A fitted model's guesses (not first-principles results)

- Ho4Ru2CuV (Pm): ML-r2SCAN rms Fermi velocity 2.8 ×10⁵ m/s
- HfMnRhPd (Pmmm): ML-r2SCAN rms Fermi velocity 5.0 ×10⁵ m/s
- HfZrSi2Se2 (P4mm): ML-r2SCAN rms Fermi velocity 6.9 ×10⁵ m/s
- V5Hf4O (Immm): ML-r2SCAN rms Fermi velocity 2.0 ×10⁵ m/s
- Fe7SnGe2Ni2 (I4/mmm): ML-r2SCAN rms Fermi velocity 4.0 ×10⁵ m/s
- CaMgCu2Zn2 (P-3m1): ML-r2SCAN rms Fermi velocity 9 ×10⁵ m/s
- Zr2Zn5CrCuPt2 (Cmcm): ML-r2SCAN rms Fermi velocity 3.6 ×10⁵ m/s
- BaSrIn2 (P4/mmm): ML-r2SCAN rms Fermi velocity 7.1 ×10⁵ m/s
- La2Zn4InZr3 (P-4m2): ML-r2SCAN rms Fermi velocity 3.0 ×10⁵ m/s
- La7Rh4C9 (C2/m): ML-r2SCAN rms Fermi velocity 2.7 ×10⁵ m/s
- Y6Ni2Cu (Immm): ML-r2SCAN rms Fermi velocity 1.7 ×10⁵ m/s
- Zr2ZnTiC (P4/mmm): ML-r2SCAN rms Fermi velocity 3.2 ×10⁵ m/s
- Y8CoNiIr2 (Cmmm): ML-r2SCAN rms Fermi velocity 2.5 ×10⁵ m/s
- Zr3Ni7Mg2 (R-3m): ML-r2SCAN rms Fermi velocity 2.4 ×10⁵ m/s
- Pd3Se2 (P4/mcc): ML-r2SCAN rms Fermi velocity 3.8 ×10⁵ m/s
- Mn15SnO24 (R-3): ML-r²SCAN+U rms Fermi velocity 2.4 ×10⁵ m/s
- Hf5Cr4Ag (P4/mmm): ML-r2SCAN rms Fermi velocity 3.1 ×10⁵ m/s
- CaIr2Zn2S (P4/mmm): ML-r2SCAN rms Fermi velocity 5.9 ×10⁵ m/s
- Hf2Pd9Al (P4/mmm): ML-r2SCAN rms Fermi velocity 5.3 ×10⁵ m/s
- ZrHfB4 (Immm): ML-r2SCAN rms Fermi velocity 9 ×10⁵ m/s
- Ba2SbS2Se2 (Cmmm): ML-r2SCAN rms Fermi velocity 5.0 ×10⁵ m/s
- Sr2Cu3GaGe4 (P-4m2): ML-r2SCAN rms Fermi velocity 7.1 ×10⁵ m/s
- Cu12GeC3 (R-3): ML-r2SCAN rms Fermi velocity 4.9 ×10⁵ m/s
- TmCu4Be (Cmmm): ML-r2SCAN rms Fermi velocity 6.7 ×10⁵ m/s
- Ta2Ru6B (Fm-3m): ML-r2SCAN rms Fermi velocity 4.7 ×10⁵ m/s
- NbAgPt (P4/nmm): ML-r2SCAN rms Fermi velocity 6.0 ×10⁵ m/s
- PdCoIn2 (Fm-3m): ML-r2SCAN rms Fermi velocity 9 ×10⁵ m/s
- Au2TaF4 (I4/mmm): ML-r²SCAN+U rms Fermi velocity 9 ×10⁵ m/s
- Sr11Au4Pt9 (Cmmm): ML-r2SCAN rms Fermi velocity 5.0 ×10⁵ m/s
- Ca3ZnAl4 (Pmmn): ML-r2SCAN rms Fermi velocity 4.8 ×10⁵ m/s
- Ti4AuC2P (P-6m2): ML-r2SCAN rms Fermi velocity 3.0 ×10⁵ m/s
- Y2ZnGe (Amm2): ML-r2SCAN rms Fermi velocity 3.7 ×10⁵ m/s